CaCdO2 (Pnma), Li on Cd's site, in the growth that favours it most by ML-r²SCAN with HSE06 band edges (remark: further charges may be stable) => formation energy with the Fermi level at midgap 0.5 eV
GeAsP2Os (P21/c), at 300 K by ML-r2SCAN => isotopically pure lattice thermal conductivity 24 W m-1 K-1
Sr0.5Ca0.5SnO3–Sr0.5Pb0.5Sn0.75Ge0.25O3 heterointerface on KTa0.75Sb0.25O3(001) by an ML model of a dielectric-dependent hybrid + spin-orbit coupling (remark: this method failed a lab check) => VBM of the first layer relative to the second layer -1.3 eV
Mn5Ge4O18 (R-3c) by ML-r2SCAN => effective mass (holes) 6 m0
CoCuIn6 (Pmn21), (100) slab by an ML model of the study of adsorption in HSE06+D4 (starting from r²SCAN's structures) => HSE06+D4 adsorption energy of oxygen 0.5 eV
amorphous Ge17Sb7S54Si22 by ML-r²SCAN with HSE06's shift (remark: a learned potential made the glass; this method failed a lab check) => predicted Eg (Tauc) 1.7 eV
Dy9Er3Au4O24 (P-1) by ML-r²SCANh (remark: without LO-TO splitting) => highest phonon wavenumber at q = 0 (without LO–TO splitting) 698 cm-1
NiTiMoO6 (P-1), at 300 K by ML-r²SCAN+U+rVV10 => isotopically pure lattice thermal conductivity 5 W m-1 K-1